| compound | symmetry | method | remark | estimated Eg [eV] |
|---|---|---|---|---|
| Sb28Mo2O47 | P1 | ML-r2SCAN+U | - | 2.10 |
| Y2CaN | R3m | ML-r2SCAN+rVV10 | - | 0.00 |
| RaCs2S2 | R-3m | ML-r2SCAN+rVV10 | - | 2.43 |
| TaNpBa2O6 | C2/m | ML-r2SCAN | - | 0.48 |
| MgCd4O5 | I-4 | ML-r2SCAN+rVV10 | - | 0.64 |
| Sr2Se3O8 | P6_3mc | ML-r2SCANh | - | 4.95 |
| Au7Cu4Ge | P4/mmm | ML-r2SCAN | - | 0.00 |
| In2AgSc3Se8 | Cmc2_1 | ML-r2SCAN | - | 1.12 |
| Sn3Cu2Ge | R3m | ML-r2SCAN | - | 0.00 |
| Pt6Pd3Ni4CuLa | Pm | ML-r2SCAN | - | 0.00 |
| Nd8As3Te4Se | R-3m | ML-r2SCAN+rVV10 | 4f levels left out | 0.00 |
| lutetium oxysulphate (Lu2O2(SO4)) | C2/c | ML-r2SCAN | - | 6.01 |
| ScMnGe2 | Pbam | ML-r2SCAN+rVV10 | - | 0.00 |
| Fe9GaAc4H12 | Cmmm | ML-r2SCAN | - | 0.00 |
| Sc3Nb2Se4S3 | P-3m1 | ML-r2SCAN+rVV10 | - | 0.00 |
| AgMg2Hf3 | I4/mcm | ML-r2SCAN | - | 0.00 |
| FNi2Pb2 | P-3m1 | ML-r2SCAN | - | 0.00 |
| Y2Ta3TiN4 | R-3m | ML-r2SCAN | - | 0.00 |
| Sc2Tl2Te2Se3S2 | P-1 | ML-r2SCAN | - | 0.60 |
| Ni3In3VTaGe5 | Pbcm | ML-r2SCAN | - | 0.00 |
| Si3Pd2In3 | P-62m | ML-r2SCAN | - | 0.00 |
| AlNa2KH6 | R3 | ML-r2SCAN | - | 3.57 |
| KH3PO3F | P2_1/c | ML-r2SCAN | - | 6.94 |
| Sc4Ge3Ru3W2 | P1 | ML-r2SCAN | - | 0.00 |
| In3NiMg3Ge2 | P-62m | ML-r2SCAN | - | 0.00 |
| Y3Rh5Ga2 | R-3m | ML-r2SCAN | - | 0.00 |
| ZnAuMn | P-62m | ML-r2SCAN | - | 0.00 |
| Sr3CaZn4Ag9Rh | Pmn21 | ML-r2SCAN | - | 0.00 |
| Bi4Pt4Ba3 | Immm | ML-r2SCAN | - | 0.00 |
| Cd3Ga2As2Se2S | Imm2 | ML-r2SCAN | - | 0.75 |
| WTaHfS | Cm | ML-r2SCAN | - | 0.00 |
| Re3Ti5Ca8Se24 | P-1 | ML-r2SCAN+U | - | 0.41 |